Neural-network predictions:

ML-r2SCAN run on ZrO2 with a Lu metal gate (remark: a learned potential made the glass; this method failed a lab check) finished: EWF = 3.6 eV
ML-r2SCAN+rVV10 with HSE06 band edges run on P4/mmm FeNi(100) on Imma Zn2SnO4(001) [spinel (100)] (remark: this method failed a lab check) finished: electron injection barrier = 0.1 eV